Estimated by a model fitted to DFT

P21212 Pd7Se4(110) on Fm-3m Th(111) by ML-r²SCAN+rVV10 => ideal work of separation 3.44 J/m²
scandium diboride (101̄1) covered by vanadium monoboride (010) by ML-r²SCAN+rVV10 => ideal work of separation 4.63 J/m²
RuIn₃(001) covered by bismuth iridate (100) by ML-r²SCAN+rVV10 (remark: this method failed a lab check: work of separation) => ideal work of separation 3.03 J/m²
hafnium dihydride (101) covered by molybdenum(100) by ML-r²SCAN+rVV10 => ideal work of separation 3.58 J/m²
P63/mmc Ru(10-10) on P212121 BeO2H2(011) by ML-r²SCAN+rVV10 (remark: this method failed a lab check: work of separation) => ideal work of separation 0.83 J/m²
yttrium oxyfluoride (0001) covered by pentatitanium trisilicide (0001) by ML-r²SCAN+rVV10 (remark: this method failed a lab check: work of separation) => ideal work of separation 0.85 J/m²
calcium iodide (0001) covered by cobalt(II) fluoride (100) by ML-r²SCAN+rVV10 => ideal work of separation 0.18 J/m²
gallium fluoride (0001) covered by titanium digermanide (010) by ML-r²SCAN+rVV10 (remark: this method failed a lab check: work of separation) => ideal work of separation 1.66 J/m²
thorium dioxide (110) covered by lithium zinc phosphide (110) by ML-r²SCAN+rVV10 => ideal work of separation 1.48 J/m²
P6/mmm TiB2(10-12) on Im-3m Cs(100) by ML-r²SCAN+rVV10 => ideal work of separation 1.21 J/m²
I41/amd YSi2(101) on P2/c GdTaO4(001) by ML-r²SCAN+rVV10 (remark: this method failed a lab check: work of separation) => ideal work of separation 1.14 J/m²
Fm-3m Al(110) on R32 Ni3Se2(10-11) by ML-r²SCAN+rVV10 => ideal work of separation 1.65 J/m²
YRh₂(110) covered by lutetium(0001) by ML-r²SCAN+rVV10 => ideal work of separation 4.11 J/m²
Sc₃InN(100) covered by HoTl(111) by ML-r²SCAN+rVV10 => ideal work of separation 2.35 J/m²
rhodium monotelluride (101̄0) covered by hafnium(101̄1) by ML-r²SCAN+rVV10 => ideal work of separation 3.55 J/m²
silicon disulfide (100) covered by Sb₂Te(0001) by ML-r²SCAN+rVV10 (remark: this method failed a lab check: work of separation) => ideal work of separation 0.17 J/m²
AgMg(110) on top of aluminum fluoride (101̄0) by ML-r²SCAN+rVV10 (remark: this method failed a lab check: a work of adhesion's change between two substrates) => ideal work of separation 1 J/m²
Fd-3m TiW(100) [bcc (100)] on Pm-3m Ti3InN(100) by ML-r²SCAN+rVV10 => ideal work of separation 3.65 J/m²
cesium fluoride (100) covered by Cu₂CdSnTe₄(001) by ML-r²SCAN+rVV10 => ideal work of separation 0.33 J/m²
CaZnF₄(001) covered by YbHg(110) by ML-r²SCAN+rVV10 (remark: this method failed a lab check: work of separation) => ideal work of separation 1.41 J/m²
P4/mbm V3B2(100) on I-4 ZnAl2Te4(100) by ML-r²SCAN+rVV10 (remark: this method failed a lab check: work of separation) => ideal work of separation 1.92 J/m²
Y₆WO₁₂(011̄2) covered by yttrium diboride (101̄1) by ML-r²SCAN+rVV10 (remark: this method failed a lab check: work of separation) => ideal work of separation 2 J/m²
BiGaO₃(010) covered by chromium tetraboride (001) by ML-r²SCAN+rVV10 (remark: this method failed a lab check: work of separation) => ideal work of separation 0.96 J/m²
gallium arsenide (110) covered by ZrRu(100) by ML-r²SCAN+rVV10 (remark: this method failed a lab check: work of separation) => ideal work of separation 3.19 J/m²
copper germanium selenide (010) covered by rhodium(110) by ML-r²SCAN+rVV10 (remark: this method failed a lab check: work of separation) => ideal work of separation 2.96 J/m²
yttrium monoselenide (100) covered by cadmium(101̄0) by ML-r²SCAN+rVV10 => ideal work of separation 1.03 J/m²
cobalt aluminate (100) covered by gold(100) by ML-r²SCAN+rVV10 (remark: this method failed a lab check: work of separation) => ideal work of separation 1.11 J/m²
P-4m2 InGaAs2(100) [zincblende (110)] on P213 RuSi(110) by ML-r²SCAN+rVV10 => ideal work of separation 1.92 J/m²
P-3m1 Sm2O2Se(01-11) on Cmce BaSiN2(010) by ML-r²SCAN+rVV10 => ideal work of separation 0.42 J/m²
ceria(110) covered by aluminum phosphide (110) by ML-r²SCAN+rVV10 => ideal work of separation 2.04 J/m²
tantalum carbide (100) covered by iridium oxide (100) by ML-r²SCAN+rVV10 => ideal work of separation 3 J/m²
sodium lutetium sulfide (0001) covered by PdCoO₂(011̄2) by ML-r²SCAN+rVV10 (remark: this method failed a lab check: work of separation) => ideal work of separation 0.59 J/m²